Estimates from a network trained on simulations for materials that may not exist (not first-principles results).

compound; space group; theory; longitudinal sound speed [km/s]
La2YIr6Pd9; Cmmm; ML-r2SCAN; 4.57
Y2FeP4; Imm2; ML-r2SCAN; 6.18
MgSiPd₁₂Pt₂; C2; ML-r2SCAN; 4.50
RhLaHf₂N; Cmcm; ML-r2SCAN; 4.36
Al₂Ni₇La₃; R3̄m; ML-r2SCAN; 4.64
BiCdLaSb; I4/mmm; ML-r2SCAN+rVV10; 3.31
In₄Sr₃Si₂; C2/m; ML-r2SCAN; 3.98
La6ZnIn5Si2Pd4; Amm2; ML-r2SCAN; 3.96
Ba₅Sb₃; P6₃/mcm; ML-r2SCAN+rVV10; 3.15
AlGaPtOs; Pmmm; ML-r2SCAN; 5.06
Ba3RhInS6; R-3c; ML-r2SCAN+rVV10; 4.57
Sc6(BO3)5F3; P63/m; ML-r2SCAN; 8.40
Ru₃MgB₂; P6₄22; ML-r2SCAN; 6.66
NbMn5; C2/m; ML-r2SCAN; 4.97
Te₉Ru₂Pt₁₀; F4̄3m; ML-r2SCAN; 3.78
Ag5Sc7; Amm2; ML-r2SCAN; 4.52
In₂Y₁₂Te₁₀Se; C2/m; ML-r2SCAN+rVV10; 4.18
Al₄PdCr₅; P4/mmm; ML-r2SCAN; 6.13
CdBeMnTiTe₆; P1̄; ML-r2SCAN+rVV10; 2.84
Sn₂Au₄LaCa; P6̄m2; ML-r2SCAN; 3.22
ZnO2; P-3m1; ML-r2SCAN+U+rVV10; 6.47
Sr2Cu2Te2Se; C2/m; ML-r2SCAN+rVV10; 3.69
Pd₁₄Cu₄InZnV₂; R3; ML-r2SCAN; 4.77
NbCrCa₂S₆; P2₁/c; ML-r2SCAN+U; 6.32
Li2HgGeTe4; I-42m; ML-r2SCAN; 2.86
TeCoGe₃; I4mm; ML-r2SCAN; 4.62
YPt3Fe4; P4/mmm; ML-r2SCAN; 4.26
Ho₂Ca₁₂GeH₁₀O₁₇; P1̄; ML-r2SCAN+rVV10; 6.30
Rh₅Cu₂Ga₄Mg₉; P4/mmm; ML-r2SCAN; 5.14
V₅Fe₂Ni; I4/mmm; ML-r2SCAN; 6.18
MnBi₄OSe₆; P6₃mc; ML-r2SCAN; 3.03
GaPd₂Li₃; I4₁/amd; ML-r2SCAN; 4.30